Compound  Symmetry  Functional  Predicted E_gap [eV]
Rb2Nb3InPdO11  P1  ML-HSE06  2.94